# Properties predicted by machine learning for materials that may not exist (not first-principles results)

ML-r2SCAN+U predicts that CdTiWO4 [R3m] has a total magnetic moment per atom of 0.001 μB per atom.
ML-r2SCAN+rVV10 gives K2NbAu2Cl4 [I4/mmm] a volume per atom of 25.5 A^3/atom.
ML-r²SCAN predicts that K10MgAl6H30 [P63/mmc] has an average elastic wave velocity vm of 3.35 km s⁻¹.
ML-r²SCAN gives a (120)-oriented SrZr2O5 surface [P1] a position of filled surface states above the valence band edge of 0.532 eV.
ML-r2SCAN + spin-orbit coupling predicts that NaTl2InCl6 [P21/c] has a valence-band spin-splitting coefficient α of 0.0000 eV Å.
ML-r2SCAN+rVV10 gives V3Te2As3Os3Se19 [P21/m] an average elastic wave velocity vm of 2.06 km s⁻¹.
ML-r²SCAN predicts that ZrCr6Mo5 [Immm] has a ρλ along the worst axis of 17.7 ×10⁻¹⁶ Ω m².
ML-r²SCAN gives Sc3O4 [Ccce] a vl of 8.64 km s⁻¹.
ML-r²SCAN predicts that RuAgSn4 [I4/mcm] has a reflectivity at the dip wavelength of 51.5 %.
ML-r²SCAN gives Sn2Co2Ge [P4/mbm] an abs. cross section per particle volume (small sphere in water, 700–1350 nm) of 3.73 μm²/μm³.
ML-r²SCAN gives Ba3Au2As7 [Cmmm] a reflectivity (650 nm) of 48.0 %.
ML-r2SCAN+rVV10 shifted to the HSE06 gap predicts that Sr5P3H [P63/mcm] has a Δn(589 nm) of 0.158.